Output of a DFT surrogate for materials that may not exist (not simulated directly)

formula & symmetry & method & surface energy σ [J/m2] \\
\hline
Sr₂GeS₄(001) & No. 4 & ML-r2SCAN+rVV10 & 0.5 \\